Surrogate-model predictions for materials that may not exist

[ML-r2SCAN+rVV10 with HSE06 band edges] Pm-3m TbHg(100) on P21/c Ag2SiS3(001) (remark: this method failed a lab check; 4f levels left out): electron barrier = 0.5 eV
[ML-r²SCAN] barium rhenium hydride in P63/mmc, #194: hole mass = 1.3 m_e
[ML-HSEsol] Li14BeGa4S14 in Cmcm, #63: electronic permittivity = 4.0
[ML-r2SCAN+rVV10] glassy B–P–Mg–O (26.4 at.% B, 7.5 at.% P, 3.8 at.% Mg and 62.3 at.% O) (remark: a learned potential made the glass): density = 2.2 g/cm³
[ML-r²SCAN] Cs2MgS3 in P-1, #2 (remark: without LO-TO splitting): highest zone-center phonon = 497 cm⁻¹
[ML-r²SCAN] Y2MoGa6 in Fm-3m: predicted band gap = 0.0 eV
[an ML model of a learned potential] amorphous Si74Ta15Mg11 oxide: density = 3.0 g/cm³
[an ML model of a learned potential] glassy GaAsSbS (atomic ratio Ga:As:Sb:S = 13:22:14:51): density = 3.8 g/cm³
[ML-r²SCAN] IrCd3 (221) surface in Pm-3m, #221: surface energy = 0.9 J/m²
[ML-r2SCAN+rVV10 with HSE06 band edges] Cmc21 WP2(021) on R-3m RbDyO2(0001) (remark: this method failed a lab check; 4f levels left out): electron barrier = 4.3 eV
[ML-r²SCAN] Zr2WZn in P4/mmm, #123: predicted band gap = 0.0 eV
[ML-r²SCAN] BaIn4O7 in C2/c, (110) surface: surface energy = 0.9 J/m²
[ML-r²SCAN] Th2IrAu in R-3m, #166: phonon-limited resistivity at 300 K = 25 μΩ cm
[ML-r2SCAN+rVV10] ScPO4(100) (zircon structure) covered by RuAl(110) (remark: this method failed a lab check): work of separation = 0.8 J/m²
[ML-PBEsol+U] Ca(OH)I in C2/m, #12 (remark: without LO-TO splitting): highest zone-center phonon = 3523 cm⁻¹
[ML-r²SCAN] Co3WN4 in Pmn21, #31: hole mass = 3.2 m_e
[ML-r2SCAN+rVV10] SrSb2Te4 (101) surface in C2/m, #12: surface energy = 0.3 J/m²
[ML-r²SCAN] metallic silver in P63/mmc, #194, dilute Zr dopant: heat of solution from its element = 0.4 eV
[ML-r2SCAN with HSE06 band edges] Mg2La on CdZnTe2(001) (remark: this method failed a lab check): electron barrier = 0.2 eV
[ML-HSE] Ca4Al2Ge2O11 in C2, #5, Ca monovacancy (remark: further charges may be stable): transition level above valence band (0/-1) = 0.7 eV
[ML-r²SCAN] NaAg5F6 in C2/m, #12: hole mass = 2.8 m_e
[ML-HSE06 + spin-orbit coupling] In0.3125Al0.375Ga0.3125N/Al0.75In0.25N heterostructure on a (10−10) GaN substrate (remark: this method failed a lab check): electron barrier from the first layer into the second = 0.5 eV
[ML-r2SCAN+rVV10] amorphous Sb52W24Te15Ga9 oxide (remark: a learned potential made the glass): density = 5.8 g/cm³
[ML-r²SCAN] fcc platinum, dilute Sn dopant: heat of solution from its element = -1.4 eV